Li2CrF6 (P21/c), at 300 K
functional: ML-r2SCAN+U
lattice thermal conductivity along the c axis: 2.52 W m-1 K-1